- P3F8 (P2_1/c), paired P-on-F and F-on-P antisites, charge: 0: ML-r2SCAN+rVV10 formation energy of a close antisite pair 3.9 eV
- In5Si2 (P-3m1), Si and In on each other's sites, charge: 0: ML-DFT (r2SCAN) formation energy of a close antisite pair 0.6 eV
- Ca3Ga2N4 (C2/c), paired Ga-on-Ca and Ca-on-Ga antisites, charge: 0: ML-DFT (r2SCAN) formation energy of a close antisite pair 3.6 eV
- NiBiYO4 (Imma), Ni and Bi on each other's sites, charge: 0: ML-r2SCAN+U formation energy of a close antisite pair 1.0 eV
- Ba2PdAs3 (Fmmm), Pd and As on each other's sites, charge: 0: ML-DFT (r2SCAN) formation energy of a close antisite pair 1.0 eV
- Ga8BiAs7 (F-43m), paired As-on-Bi and Bi-on-As antisites, charge: 0: ML-DFT (r2SCAN) formation energy of a close antisite pair -0.4 eV
- BaIrAs2 (Cmcm), paired Ba-on-Ir and Ir-on-Ba antisites, charge: 0: ML-DFT (r2SCAN) formation energy of a close antisite pair 4.5 eV
- Cs2GeS3 (C2/m), Cs and Ge on each other's sites, charge: 0: ML-DFT (r2SCAN) formation energy of a close antisite pair 3.4 eV